Estimates for ideal, clean interfaces

compound  theory  remark  result
PbFCl-type CaHBr(001)/α-Mg3Sb2(0001)  ML-r²SCAN+rVV10  -  ideal work of separation (W_sep) 0.3 J m-2
orthorhombic W2C(111)/TiO2(100) (P42/mnm)  ML-r²SCAN+rVV10  this method failed a lab check: work of separation  ideal work of separation (W_sep) 1.9 J m-2
Pm-3m ThRh3(110) on P63/m Nb3S4(10-10)  ML-r²SCAN+rVV10  -  ideal work of separation (W_sep) 2.7 J m-2
orthorhombic ZrGe2(021)/cubic LiZn(111)  ML-r²SCAN+rVV10  -  ideal work of separation (W_sep) 1.5 J m-2
I4/mmm In(101) on P-62m Pd2Ge(10-10)  ML-r²SCAN+rVV10  -  ideal work of separation (W_sep) 2.1 J m-2
α-Ti2Se(100)/orthorhombic PdGe(111)  ML-r²SCAN+rVV10  -  ideal work of separation (W_sep) 2.8 J m-2
Mo2N(101) (anti-anatase structure)–Sr(001) interface  ML-r²SCAN+rVV10  this method has passed no lab check, and failed one on pairs that react  separation work 2.4 J m-2
antiperovskite Ti3InN(110)/L21 Co2FeAl(100)  ML-r²SCAN+rVV10  -  ideal work of separation (W_sep) 4.6 J m-2
cubic ZrN(100)/orthorhombic TlF3(010)  ML-r²SCAN+rVV10  this method failed a lab check: work of separation  ideal work of separation (W_sep) 5.8 J m-2
cubic Ni3Ge(110)/rhombohedral Ni3S2(01-12)  ML-r²SCAN+rVV10  -  ideal work of separation (W_sep) 3.4 J m-2
hexagonal NiSb(0001)/hexagonal Ti(10-10)  ML-r²SCAN+rVV10  -  ideal work of separation (W_sep) 4.6 J m-2
orthorhombic SiS2(010)/orthorhombic CaTiO3(010)  ML-r²SCAN+rVV10  -  ideal work of separation (W_sep) 0.4 J m-2
hexagonal AlB2(10-12)/cubic Mg3NF3(100)  ML-r²SCAN+rVV10  this method failed a lab check: work of separation  ideal work of separation (W_sep) 1.6 J m-2
δ-NbN(100)/tetragonal Ti4O5(001)  ML-r²SCAN+rVV10  -  ideal work of separation (W_sep) 2 J m-2
cubic ScPt(110)/cubic SrPd2(111)  ML-r²SCAN+rVV10  -  ideal work of separation (W_sep) 2.2 J m-2
hexagonal Ru(0001)/C40 NbGe2(10-11)  ML-r²SCAN+rVV10  -  ideal work of separation (W_sep) 4.1 J m-2
rhombohedral Ni3S2(10-11)/bcc V(100)  ML-r²SCAN+rVV10  -  ideal work of separation (W_sep) 3.6 J m-2
tetragonal FePt(001)/cubic Cu3Au(111)  ML-r²SCAN+rVV10  -  ideal work of separation (W_sep) 3.4 J m-2
orthorhombic AuSn4(110)/trigonal ZrSe2(0001)  ML-r²SCAN+rVV10  this method failed a lab check: work of separation  ideal work of separation (W_sep) 0.4 J m-2
orthorhombic CrB(111)/rhombohedral RbHoS2(10-11)  ML-r²SCAN+rVV10  this method failed a lab check: work of separation  ideal work of separation (W_sep) 0.9 J m-2
hexagonal Ti2InN(0001)/cubic Li2S(110)  ML-r²SCAN+rVV10  this method failed a lab check: work of separation  ideal work of separation (W_sep) 1.6 J m-2
cubic TaC(100)/fcc Ni(100)  ML-r²SCAN+rVV10  -  ideal work of separation (W_sep) 3.1 J m-2
P63/mmc Nb2AlC(0001) on P42/mnm Ti2N(210)  ML-r²SCAN+rVV10  -  ideal work of separation (W_sep) 4.6 J m-2
cubic SrPd2(111)/hexagonal WC(10-10)  ML-r²SCAN+rVV10  -  ideal work of separation (W_sep) 2.7 J m-2
F-43m TiNiSn(110) on P-3m1 BaMg2Sb2(0001)  ML-r²SCAN+rVV10  -  ideal work of separation (W_sep) 1.6 J m-2
orthorhombic Ti9Se2(100)/bcc Cr(110)  ML-r²SCAN+rVV10  -  ideal work of separation (W_sep) 3.4 J m-2
tetragonal VNi3(101)/orthorhombic Sr3P4(110)  ML-r²SCAN+rVV10  this method failed a lab check: work of separation  ideal work of separation (W_sep) 2.6 J m-2
La(111) on BaWO4(101) (scheelite structure)  ML-r²SCAN+rVV10  this method failed a lab check: a work of adhesion's change between two substrates  separation work 0.9 J m-2
orthorhombic RuB2(001)/fcc Au(100)  ML-r²SCAN+rVV10  -  ideal work of separation (W_sep) 3.1 J m-2
B27-TiB(001)/cubic YPt3(100)  ML-r²SCAN+rVV10  -  ideal work of separation (W_sep) 4.8 J m-2
hexagonal Be(0001)/cubic GaP(110)  ML-r²SCAN+rVV10  this method failed a lab check: work of separation  ideal work of separation (W_sep) 1.3 J m-2
rhombohedral Bi(01-12)/hexagonal WC(10-10)  ML-r²SCAN+rVV10  -  ideal work of separation (W_sep) 1.6 J m-2